Estimates for ideal, clean interfaces

estimated r2SCAN+rVV10 predicts that Im-3m Li(110) on Fm-3m TbN(100) (remark: this method failed a lab check: work of separation) has a work of separation of 1.22 J/m².
estimated r2SCAN+rVV10 gives Fd-3m ScNi2(100) on I4/mcm Ta2Si(101) a work of separation of 4.07 J/m².